Surrogate-model predictions

Formula; Theory; Remark; Work of separation [J/m²]
CuZn(110) on Ta2Si(101) (CuAl2 type); ML-predicted r2SCAN+rVV10; this method has passed no lab check, and failed one on pairs that react; 3.5
trigonal Co2AlSi2(01-11) on an orthorhombic PbO(100) substrate; ML-predicted r2SCAN+rVV10; this method failed a lab check: work of separation; 0.4
Fm-3m CdO(100) on P42/mnm MgF2(101); ML-predicted r2SCAN+rVV10; -; 0.5
cubic SnTe(110) on a cubic Si(110) substrate; ML-predicted r2SCAN+rVV10; -; 1.1
bcc Mo(110) on an orthorhombic AlTaO4(010) substrate; ML-predicted r2SCAN+rVV10; this method failed a lab check: work of separation; 1.9
tetragonal HfH2(112) on an α-Ta(100) substrate; ML-predicted r2SCAN+rVV10; -; 3.7
Pm-3m PaIr3(110) on R-3m RbYS2(10-14); ML-predicted r2SCAN+rVV10; this method failed a lab check: work of separation; 1.8
monoclinic MoO2(010) on a cubic YP(100) substrate; ML-predicted r2SCAN+rVV10; -; 1.1
C2/c Ta2O5(100) on P21/c Bi2O3(010); ML-predicted r2SCAN+rVV10; -; 0.6
P21/m HfS3(001) on Fddd Sc2S3(001); ML-predicted r2SCAN+rVV10; -; 0.4
fcc Pd(111) on a cubic ZnSe(111)B substrate; ML-predicted r2SCAN+rVV10; this method failed a lab check: work of separation; 1.6
P-3m1 HfS2(0001) on P-3m1 SrMg2Sb2(0001); ML-predicted r2SCAN+rVV10; -; 0.5
P63/mmc V2AlC(10-10) on P-3m1 Ag2F(01-11); ML-predicted r2SCAN+rVV10; -; 2
hcp Tl(0001) on an anti-ThCr2Si2-type Gd2BiO2(101) substrate; ML-predicted r2SCAN+rVV10; -; 0.7
fcc Cu(111) on an orthorhombic BaSi2O5(100) substrate; ML-predicted r2SCAN+rVV10; this method failed a lab check: work of separation; 0.4
cubic LuPd(110) on an orthorhombic Sb2S3(100) substrate; ML-predicted r2SCAN+rVV10; this method failed a lab check: work of separation; 1.9